Estimates, from a fitted model

Table. ML-estimated Young modulus [GPa].
NdSn5Rh2 | 110
P-1 C8.4In12.6H19N | 30
Fe3GeN0.86 | 220
YbGe3 | 120
Lu2Co3B2O9 | 160
ScAg15Au3 | 90
Sr9SbP7S28 | 42
MgCr2C (P63/mmc, no. 194) | 220
LaNi4Br | 110
Er7C2Cl12N | 53
HfRuWC3 | 420
Ta0.2Co0.8 | 250
La2SrAl2O7 | 240
Zr6Rh7Al16 | 200
Fe3.27Ge0.73N0.95 | 180
Ge2Rh | 150
Cr2.55Au2.45 | 160
Ca3In0.88Co1.12O6 | 170
K3CsSi23 | 120
Fe3.5Ge0.5N0.95 | 200
ZrNbTaAlVSi5 | 290
La3Tl2ReO11 | 130
Ti0.9In0.1 | 130
Zn4H9N4Bi | 42